Estimated by a model fitted to DFT

Within surrogate r2SCAN+rVV10, a film of Ta4N5 (100) on monoclinic ZrO2 (11-1) (remark: this method failed a lab check: work of separation) is found to have a work per unit area to separate the interface into two free surfaces of 2.2 J/m^2.
a film of NiSi (011) on MgAg (111) was studied in surrogate r2SCAN+rVV10, where its work per unit area to separate the interface into two free surfaces equals 2.4 J/m^2.
a film of Be (0001) on Li2CO3 (001) (zabuyelite structure) was studied in surrogate r2SCAN+rVV10 (remark: this method failed a lab check: a work of adhesion's change between two substrates), where its reversible work per unit area to separate the interface into two free surfaces equals 0.3 J/m^2.
Within surrogate r2SCAN+rVV10, Pm-3m SrHg(111) on Pm-3n V3Sb(110) is found to have a work per unit area to separate the interface into two free surfaces of 2.4 J/m^2.